# Values estimated by a neural network for materials that may not exist (not simulated directly)

With ML-r2SCAN on a learned potential's paths, we obtain for vacancy-mediated Pb self-diffusion in Pb4SiTi3O12 [I4mm, tetragonal] (ion charge: 2, path: the easiest) a migration energy of 2.8 eV.
Calculations on vacancy-mediated F self-diffusion in Sr2(PO4)F [C2/c, monoclinic] (ion charge: -1, path: the easiest) with ML-r2SCAN on a learned potential's paths yield a migration energy of 0.4 eV.
With ML-HSE06 on a learned potential's paths, we obtain for Ba hopping between interstitial positions in Ba3HfSc2PtO10 [I4/mmm, tetragonal] (ion charge: 2, path: the easiest) a migration energy of 0.5 eV.
With ML-r2SCAN on a learned potential's paths, we obtain for vacancy-mediated Pt self-diffusion in PdPt2B [P6222, hexagonal] (path: the easiest) a migration energy of 1.3 eV.
With ML-r2SCAN on a learned potential's paths, we obtain for S migration by the vacancy mechanism in V5S4 [I4/m] (path: the easiest) a migration energy of 2.0 eV.
With ML-r2SCAN on a learned potential's paths, we obtain for H migration by the vacancy mechanism in C22H28N4O6 [P-1] (charge: 2, path: the easiest) a migration energy of 0.7 eV.
With ML-HSE06 on a learned potential's paths, we obtain for S hopping between interstitial positions in BiScS3 [R3c, rhombohedral] (path: the easiest) a migration energy of 0.4 eV.
With ML-r2SCAN on a learned potential's paths, we obtain for vacancy-mediated vanadium self-diffusion in ZrV7 [P63mc, hexagonal] (path: the easiest) a migration energy of 0.5 eV.
Calculations on vacancy-mediated Sb self-diffusion in ordered In0.75Al0.25Sb [P-43m, cubic] (ion charge: -3, path: the easiest) with ML-r2SCAN+rVV10 on a learned potential's paths yield a migration energy of 1.7 eV.
Calculations on vacancy-mediated Cd self-diffusion in CrCd2SeO8 [P21/c, monoclinic] (ion charge: 2, path: the easiest) with ML-HSE06 on a learned potential's paths yield a migration energy of 1.2 eV.
With ML-r2SCAN on a learned potential's paths, we obtain for S migration by the vacancy mechanism in CsBaCaH3S [I4mm] (charge: -2, path: the easiest) a migration energy of 1.4 eV.
With ML-r2SCAN on a learned potential's paths, we obtain for Ba migration by the vacancy mechanism in BaSi2O5 [Cmce] (charge: 2, path: the easiest) a migration energy of 2.0 eV.